These calculated values have been blurred a little, so none is exact.

At the approximate r2SCAN+rVV10 level, the work of separation for Pm-3m TiRu(100) on F-43m InSb(100) (remark: this method failed a lab check: work of separation) is about 3.19 J m-2.
The approximate r2SCAN+rVV10 result for the work of separation of Cu(001) on YAlO3(100) (orthorhombic perovskite structure) (remark: this method failed a lab check: a work of adhesion's change between two substrates) is 1.05 J m-2.
For reference, the approximate r2SCAN+rVV10 work of separation for Au(001) on top of rutile-type ZnF$_{2}$(110) (remark: this method failed a lab check: a work of adhesion's change between two substrates) is 0.50 J m-2.
The entry for the Sn(100) [I4$_{1}$/amd]/Zr$_{3}$Te(101) [I$\bar{4}$] interface records the approximate r2SCAN+rVV10 work of separation as 2.34 J m-2.
The approximate r2SCAN+rVV10 data give the work of separation for the Pt$_{2}$Te$_{3}$(0001) [R$\bar{3}$m]/Si(111) [Fd$\bar{3}$m] interface (remark: this method failed a lab check: work of separation) as about 1.57 J m-2.
Within approximate r2SCAN+rVV10, the work of separation for the Ca$_{3}$PN(110) [Pm$\bar{3}$m]/MoS$_{2}$(0001) [P6$_{3}$/mmc] interface comes to about 0.43 J m-2.
System: Pm-3m YZn(110) on P6/mmm NbAu2(10-11); functional: approximate r2SCAN+rVV10; work of separation: 3.24 J m-2.
